Q: What does ML-r2SCAN meta-GGA give for titanium mononitride (P-62m)?
A: The bulk resistivity at room temperature is 21.8 μΩ·cm.

Q: What does ML-r2SCAN meta-GGA give for Ti3GeC2 (P63/mmc)?
A: The bulk resistivity at room temperature is 18.1 μΩ·cm.

Q: What does ML-r2SCAN meta-GGA give for Sc3SnAs2 (C2/m)?
A: The bulk resistivity at room temperature is 29.2 μΩ·cm.

Task: estimate the ML-r2SCAN meta-GGA result for Ti2ZrC3 (P-3m1).
Answer: bulk resistivity at room temperature 13.9 μΩ·cm

Q: What does ML-r2SCAN meta-GGA give for Y2NiAg3 (Pmm2)?
A: The bulk resistivity at room temperature is 23.2 μΩ·cm.

Q: What does ML-DFT (PBEsol) give for Y2CuNi5 (Amm2)?
A: The bulk resistivity at room temperature is 27.1 μΩ·cm.

Task: estimate the ML-r2SCAN meta-GGA result for Nb5N4 (I4/m).
Answer: bulk resistivity at room temperature 58 μΩ·cm

Q: What does ML-DFT (PBEsol) give for Ti5O4 (I4/m)?
A: The bulk resistivity at room temperature is 79 μΩ·cm.

Task: estimate the ML-r2SCAN meta-GGA result for Nb2MoC2 (P-4).
Answer: bulk resistivity at room temperature 42.5 μΩ·cm

Q: What does ML-r2SCAN meta-GGA give for Ba4Sr9Al6Zn8Rh4 (Cmc2_1)?
A: The bulk resistivity at room temperature is 132 μΩ·cm.

Task: estimate the ML-DFT (PBEsol) result for MnBi4Pd6Pt4 (Cmmm).
Answer: bulk resistivity at room temperature 39.2 μΩ·cm

Q: What does ML-DFT (PBEsol) give for Pd5Ir (P-62m)?
A: The bulk resistivity at room temperature is 23.9 μΩ·cm.

Q: What does ML-DFT (PBEsol) give for Ag3MnCr8S16 (R3m)?
A: The bulk resistivity at room temperature is 132 μΩ·cm.

Task: estimate the ML-r2SCAN meta-GGA result for La2NiGe3 (P-62m).
Answer: bulk resistivity at room temperature 65 μΩ·cm

Task: estimate the ML-r2SCAN meta-GGA result for Si3Sn2P3 (R-3m).
Answer: bulk resistivity at room temperature 29.3 μΩ·cm

Task: estimate the ML-r2SCAN meta-GGA result for Ti2AgC (P6_3/mmc).
Answer: bulk resistivity at room temperature 31.3 μΩ·cm